Learned estimates of DFT results for materials that may not exist:

Q: What does ML-r2SCAN give for an amorphous SiO$_{2}$/HfO$_{2}$ gate stack with 75% Ba–25% B oxide dipole layer (remark: a learned potential made the glass; this method failed a lab check; the HfO2 is largely crystalline)?
A: The ΔV$_{T}$ is -1.221 V.